## InAuCa (space group Pnma), migration of the In interstitial, path: the easiest
ML-r²SCAN on a learned potential's paths results
migration barrier: 0.4 eV

## Cd5SeS4 (space group R3m), Se migration by the interstitial mechanism, charge: 1, path: the easiest
ML-r²SCAN on a learned potential's paths results
migration barrier: 0.4 eV

## TaPt2 (space group P6/mmm), Pt migration by the vacancy mechanism, path: the easiest
ML-r²SCAN on a learned potential's paths results
migration barrier: 1.4 eV

## MnSmSi (space group P4/nmm), Si vacancy diffusion, path: the easiest
ML-r²SCAN on a learned potential's paths results
migration barrier: 1.9 eV

## NiCu$_2$O$_3$ (space group Pmmn), Ni vacancy diffusion, ion charge: 2, path: the easiest
ML-r²SCAN on a learned potential's paths results
migration barrier: 1.5 eV

## Cd$_2$TeS (space group R3m), migration of the Cd interstitial, ion charge: 1, path: the easiest
ML-r²SCAN on a learned potential's paths results
migration barrier: 0.3 eV

## CuZrTaSe4 (space group Imma), Cu migration by the vacancy mechanism, path: the easiest
ML-r²SCAN on a learned potential's paths results
migration barrier: 0.8 eV

## ScGaSb$_2$ (space group I$\bar{4}$2d), Sc vacancy diffusion, ion charge: 3, path: the easiest
ML-r²SCAN+rVV10 on a learned potential's paths results
migration barrier: 0.9 eV

## SrCr2O2 (space group I41/amd), Cr migration by the vacancy mechanism, charge: 1, path: the easiest
ML-HSE06 on a learned potential's paths results
migration barrier: 1.4 eV

## InYN2 (space group C2/m), N migration by the vacancy mechanism, charge: -3, path: the easiest
ML-HSE06 on a learned potential's paths results
migration barrier: 1.5 eV

## ZnAgBSe$_3$ (space group P2$_1$), B vacancy diffusion, ion charge: 2, path: the easiest
ML-HSE06 on a learned potential's paths results
migration barrier: 1.1 eV

## Ag$_2$Ca$_2$SeOF$_2$ (space group P4mm), Ag vacancy diffusion, ion charge: 1, path: the easiest
ML-HSE06 on a learned potential's paths results
migration barrier: 0.0 eV

## VO(SO4) (space group Cc), S migration by the interstitial mechanism, charge: 2, path: the easiest
ML-r²SCAN on a learned potential's paths results
migration barrier: 1.1 eV

## BeMg$_3$S$_4$ (space group R3m), migration of the Mg interstitial, ion charge: 3, path: the easiest
ML-r²SCAN+rVV10 on a learned potential's paths results
migration barrier: 0.7 eV

## GaTi$_2$Ge (space group P6$_3$/mmc), Ti vacancy diffusion, path: the easiest
ML-r²SCAN on a learned potential's paths results
migration barrier: 2.0 eV

## PbGeS$_3$ (space group P2$_1$/c), migration of the Ge interstitial, ion charge: 2, path: the easiest
ML-r²SCAN on a learned potential's paths results
migration barrier: 0.6 eV